Rough figures, taken from calculations and perturbed at random

Within approximate HSE06, Li at an interstitial site adjacent to a Lu substitutional on Hf in monoclinic hafnium dioxide (remark: some electrons of Lu_Hf–Li_i(-1) may be the host's own) is found to have a binding energy (positive if they attract) (Lu_Hf(-1) + Li_i(0) → Lu_Hf–Li_i(-1)) of 0.26 eV.